Surrogate-model predictions

We ran ML-estimated HSE06 on C on Ga's site next to Ti on Ga's site in beta-Ga2O3 (C2/m) and found that its complex binding energy for C_Ga• + Ti_Ga× -> (C_Ga–Ti_Ga)• (positive if bound) is 0.31 eV.

We ran ML-HSE06 on silicon-site copper neighboring interstitial potassium (Cu_Si–Kᵢ) in quartz (silicon(IV) oxide) (P3₂21, #154) and found that its complex binding energy for Cu_Si× + Kᵢ• -> (Cu_Si–Kᵢ)• (positive if bound) is 1.07 eV.

When zirconium-site molybdenum neighboring interstitial chlorine (Mo_Zr–Clᵢ) in monoclinic zirconium(IV) oxide is calculated with ML-HSE06, the complex binding energy for neutral pair from neutral constituents (positive if bound) is 0.42 eV.

We ran estimated HSE06 on interstitial copper neighboring interstitial nitrogen (Cuᵢ–Nᵢ) in elemental silicon-I and found that its complex binding energy for neutral pair from neutral constituents (positive if bound) is 1.65 eV.

We ran ML-estimated HSE06 on Ta on Al's site next to a vacancy of O in alpha-Al2O3 (R-3c) and found that its complex binding energy for Ta_Al•• + Vac_O× -> (Ta_Al–Vac_O)•• (positive if bound) is 1.08 eV.

We ran estimated HSE06 on silicon-site arsenic neighboring carbon-site beryllium (AsSi–BeC) in 4H-carborundum and found that its complex binding energy for As_Si• + Be_C× -> (As_Si–Be_C)• (positive if bound) is 1.19 eV.

When oxygen-site nitrogen neighboring an oxygen vacancy defect (NO–VO) in baddeleyite-type hafnium(IV) oxide is calculated with estimated HSE06, the complex binding energy for N_O•••• + Vac_O•• -> (N_O–Vac_O)•••••• (positive if bound) is -1.09 eV.

When hafnium-site germanium neighboring hafnium-site yttrium (GeHf–YHf) in ordered Hf₀.₅Zr₀.₅O₂ (Pc, #7) (ordered alloy) is calculated with estimated HSE06, the complex binding energy for neutral pair from neutral constituents (positive if bound) is 0.44 eV.